Surrogate-model predictions

With ML-HSE06, we obtain for Ta on Hf's site next to Ti on Hf's site in HfO2 in Pca21 a binding energy of the complex (Fermi level at the host's own trapped hole's level, > 0 is attractive) of -0.09 eV.